RbSbSe4 (No. 14), T/K = 300 / ML-r²SCAN+rVV10 / κ_lat without phonon-isotope scattering: 0.45 W/mK
As4O24PtSc4Sn3 (No. 160), temperature: 300 / ML-r²SCAN / κ_L (avg., isotopically pure, 300 K, r2SCAN-BTE): 6.9 W/mK